Neural-network predictions for known or invented materials.

At the ML-r2SCAN level, amorphous Ti0.53B0.26P0.21 (remark: a learned potential made the glass; the modulus is about 15% above a fully relaxed glass's) shows a Young's modulus of 185 GPa.

According to ML-r2SCAN+rVV10, amorphous Hf0.52Ti0.27Ta0.21Ox (remark: a learned potential made the glass) has a Young's modulus of 129 GPa.

According to ML-r2SCAN+rVV10, amorphous SiCNH (atomic ratio Si:C:N:H = 30:13:30:27, ρ = 2.032 g/cm³) (remark: a learned potential made the glass) has a Young's modulus of 106 GPa.

According to ML-r2SCAN+rVV10, amorphous Si62Al16Sc11B11 oxide (remark: a learned potential made the glass) has a Young's modulus of 67 GPa.

At the ML-r2SCAN+rVV10 level, amorphous hafnium magnesium oxynitride (Hf0.88Mg0.12O1.487N0.262) (remark: a learned potential made the glass) shows a Young's modulus of 154 GPa.

At the ML-r2SCAN+rVV10 level, amorphous Ge0.81W0.13Ga0.06Ox (remark: a learned potential made the glass) shows a Young's modulus of 41.4 GPa.

According to ML-r2SCAN+rVV10, amorphous Ge6Te74S20 (remark: a learned potential made the glass) has a Young's modulus of 18.5 GPa.

At the ML-r2SCAN+rVV10 level, amorphous Y0.69Zr0.24P0.07Ox (remark: a learned potential made the glass) shows a Young's modulus of 115 GPa.